Predictions of a model fitted to DFT for possibly hypothetical materials.

| Formula | Functional | Remark | Result |
|---|---|---|---|
| GaSb/Al0.25Ga0.75Sb on InAs(001) | ML-HSE06 + SOC | this method failed a lab check | Ec(Al0.25Ga0.75Sb) - Ec(GaSb) 0.19 eV |
| In0.6875Ga0.3125As0.5625P0.4375/Al0.75Ga0.25As0.5Sb0.5 on Al0.625Ga0.375As0.4375Sb0.5625(001) | ML-HSE06 + SOC | this method failed a lab check | Ec(Al0.75Ga0.25As0.5Sb0.5) - Ec(In0.6875Ga0.3125As0.5625P0.4375) 0.90 eV |
| interface of Zn0.625Mg0.375S0.5625Se0.4375 with Al0.5Ga0.5As0.0625P0.9375 on a (001) AlP substrate | ML-HSE06 + SOC | this method failed a lab check | Ec(Al0.5Ga0.5As0.0625P0.9375) - Ec(Zn0.625Mg0.375S0.5625Se0.4375) -0.11 eV |
| interface of In0.875Ga0.125As0.875P0.125 with In0.125Al0.75Ga0.125As0.125Sb0.875 on a (001) InP substrate | ML-HSE06 + SOC | this method failed a lab check | Ec(In0.125Al0.75Ga0.125As0.125Sb0.875) - Ec(In0.875Ga0.125As0.875P0.125) 0.99 eV |
| interface of GaAs0.9375P0.0625 with In0.625Al0.25Ga0.125As0.3125P0.6875 on a (001) GaAs substrate | ML-HSE06 + SOC | this method failed a lab check | Ec(In0.625Al0.25Ga0.125As0.3125P0.6875) - Ec(GaAs0.9375P0.0625) 0.06 eV |
| interface of GaAs with AlAs0.875Sb0.125 on a (110) In0.625Ga0.375P substrate | ML-HSE06 + SOC | this method failed a lab check | Ec(AlAs0.875Sb0.125) - Ec(GaAs) 0.24 eV |
| CdSe/In0.0625Al0.1875Ga0.75Sb on MgSe0.1875Te0.8125(110) | ML-HSE06 + SOC | this method failed a lab check | Ec(In0.0625Al0.1875Ga0.75Sb) - Ec(CdSe) 0.64 eV |
| Si0.0625Ge0.9375/AlAs on AlAs0.25P0.75(001) | ML-HSE06 + SOC | this method failed a lab check | Ec(AlAs) - Ec(Si0.0625Ge0.9375) -0.28 eV |
| interface of CdS0.125Te0.875 with Cd0.25Mg0.75Te on a (001) CdTe substrate | ML-HSE06 + SOC | this method failed a lab check | Ec(Cd0.25Mg0.75Te) - Ec(CdS0.125Te0.875) 0.87 eV |
| interface of In0.125Ga0.875As0.125Sb0.875 with In0.6875Al0.0625Ga0.25As on a (001) InAs substrate | ML-HSE06 + SOC | this method failed a lab check | Ec(In0.6875Al0.0625Ga0.25As) - Ec(In0.125Ga0.875As0.125Sb0.875) -0.60 eV |
| In0.75Al0.25P/AlP0.125Sb0.875 on GaAs(110) | ML-HSE06 + SOC | this method failed a lab check | Ec(AlP0.125Sb0.875) - Ec(In0.75Al0.25P) -0.28 eV |
| interface of ZnS0.1875Se0.8125 with AlAs on a (001) GaAs substrate | ML-HSE06 + SOC | this method failed a lab check | Ec(AlAs) - Ec(ZnS0.1875Se0.8125) 0.13 eV |